Predictions of a model fitted to DFT for possibly hypothetical materials.

Compound & Functional & Remark & Young's modulus [GPa] \\
\hline
non-crystalline SiAlO$_{x}$N$_{y}$ (Si:Al = 66:34, O:N = 53:47) & ML-r2SCAN+rVV10 & a learned potential made the glass & 171 \\